Estimated by a model fitted to DFT

Calculations on a MoN(11-20) [P6_3mc]/TiSb2(110) [I4/mcm] junction with ML-estimated r²SCAN+rVV10 yield an ideal work of separation of 2.79 J/m2.
With ML-estimated r²SCAN+rVV10, we obtain for Fm-3m Co2FeGa(111) on Fm-3m Al(111) an ideal work of separation of 4.18 J/m2.
With ML-estimated r²SCAN+rVV10, we obtain for an YbIn(110) [Pm-3m]/HfIr3(111) [Pm-3m] junction an ideal work of separation of 3.15 J/m2.
Calculations on a LiTl(100) [Pm-3m]/Pt5Se4(001) [P2_1/c] junction with ML-estimated r²SCAN+rVV10 yield an ideal work of separation of 2 J/m2.